Machine-learning estimates for possibly hypothetical materials (not calculations)

ML-r2SCAN+rVV10 run on I4/mcm Zr2Ni(110) on Pm-3m NbO(100) (remark: this method failed a lab check) finished: W_sep = 3.98 J m-2
ML-r2SCAN+rVV10 run on Pnma IrSi(011)/F-43m InP(111)A, lattice match 3 (remark: this method failed a lab check) finished: W_sep = 1.89 J m-2
ML-r2SCAN+rVV10 run on P3121 GeO2(10-11) on P43212 ZnP2(001) (remark: this method failed a lab check) finished: W_sep = 1.24 J m-2
ML-r2SCAN+rVV10 run on R-3m SrSn2As2(0001)/P4/mmm Ca3BN3(110) (remark: this method failed a lab check) finished: W_sep = 0.56 J m-2
ML-r2SCAN+rVV10 run on Fm-3m LiI(100)/I-42d CuGaSe2(101) (remark: this method failed a lab check) finished: W_sep = 0.27 J m-2
ML-r2SCAN+rVV10 run on P-3m1 TiTe2(0001) on Pm-3m HoRh(111) (remark: this method failed a lab check) finished: W_sep = 1.84 J m-2
ML-r2SCAN+rVV10 run on P4_2/mbc PdSe(001)/P-3m1 Ge2As2Te5(0001) (remark: this method failed a lab check) finished: W_sep = 0.65 J m-2
ML-r2SCAN+rVV10 run on P6_3/mmc Hf2S(0001)/I-43d Y2C3(110) (remark: this method failed a lab check) finished: W_sep = 3.10 J m-2
ML-r2SCAN+rVV10 run on P-6m2 MoP(10-10)/Ia-3 Gd2O3(110) (remark: this method failed a lab check) finished: W_sep = 1.24 J m-2
ML-r2SCAN+rVV10 run on P2_13 PtAl(100)/P6_3/mmc MoSe2(0001) (remark: this method failed a lab check) finished: W_sep = 0.73 J m-2
ML-r2SCAN+rVV10 run on I4/mmm Sr4As2O(001)/Fd-3m Bi2Ru2O7(111) (remark: this method failed a lab check) finished: W_sep = 1.62 J m-2
ML-r2SCAN+rVV10 run on Pbcn Mo2C(101)/P3_221 SiO2(10-10) (remark: this method failed a lab check) finished: W_sep = 3.07 J m-2
ML-r2SCAN+rVV10 run on P4/mbm Mo3B2(110)/P6_3/mmc WSe2(0001) (remark: this method failed a lab check) finished: W_sep = 1.32 J m-2
ML-r2SCAN+rVV10 run on I-43m Ca4Al6O13(100)/P2_13 FeSi(100) (remark: this method failed a lab check) finished: W_sep = 1.24 J m-2
ML-r2SCAN+rVV10 run on Pmmn CuTe(001)/Fm-3m NaCl(100) (remark: this method failed a lab check) finished: W_sep = 0.22 J m-2
ML-r2SCAN+rVV10 run on Pm-3m YZn(110)/Fm-3m HfO2(111) (remark: this method failed a lab check) finished: W_sep = 1.58 J m-2
ML-r2SCAN+rVV10 run on R-3c Al2O3(01-12) on Pnma YF3(010) (remark: this method failed a lab check) finished: W_sep = 1.24 J m-2
ML-r2SCAN+rVV10 run on Pnnm InS(010)/Pm-3m Fe4N(110) (remark: this method failed a lab check) finished: W_sep = 2.39 J m-2
ML-r2SCAN+rVV10 run on I4/mmm Gd2BiO2(001)/Pnma Mg2SiO4(101) (remark: this method failed a lab check) finished: W_sep = 1.54 J m-2
ML-r2SCAN+rVV10 run on Fm-3m Rb2Te(111)/R-3m KHoS2(0001) (remark: this method failed a lab check) finished: W_sep = 0.58 J m-2
ML-r2SCAN+rVV10 run on Pm-3m Ni3Ge(111) on I4/mmm Pt2Si(101) (remark: this method failed a lab check) finished: W_sep = 2.94 J m-2
ML-r2SCAN+rVV10 run on P-3m1 MgBr2(0001)/P-3m1 Pr2O3(01-11), lattice match 3 (remark: this method failed a lab check) finished: W_sep = 0.26 J m-2
ML-r2SCAN+rVV10 run on F-43m AlAs(110)/P-3m1 SrMg2As2(0001) (remark: this method failed a lab check) finished: W_sep = 0.79 J m-2
ML-r2SCAN+rVV10 run on Cmcm ScSi(001)/Fm-3m Rh(111), lattice match 2 (remark: this method failed a lab check) finished: W_sep = 4.18 J m-2
ML-r2SCAN+rVV10 run on Fm-3m Pt(100)/R-3 SbI3(10-11) (remark: this method failed a lab check) finished: W_sep = 1.88 J m-2
ML-r2SCAN+rVV10 run on Pnnm RuSb2(101)/R-3m MoB2(10-14) (remark: this method failed a lab check) finished: W_sep = 2.56 J m-2
ML-r2SCAN+rVV10 run on P6_3mc CdSe(11-20)/I-42d CuGaS2(101) (remark: this method failed a lab check) finished: W_sep = 0.52 J m-2
ML-r2SCAN+rVV10 run on Fm-3m ScSe(100)/C2/m TaSb2(20-1), lattice match 2 (remark: this method failed a lab check) finished: W_sep = 1.16 J m-2
ML-r2SCAN+rVV10 run on Cmcm Nb2B3(010)/R-3c Al6Ge5(10-11) (remark: this method failed a lab check) finished: W_sep = 3.42 J m-2
ML-r2SCAN+rVV10 run on Fddd TiGe2(001)/Fm-3m K2O(111) (remark: this method failed a lab check) finished: W_sep = 0.45 J m-2
ML-r2SCAN+rVV10 run on Fm-3m Cu(111) on Pmn21 Cu2MgSiSe4(110) (remark: this method failed a lab check) finished: W_sep = 1.07 J m-2
ML-r2SCAN+rVV10 run on Pnma Co2Si(101)/I-42d MgGeAs2(110) (remark: this method failed a lab check) finished: W_sep = 2.61 J m-2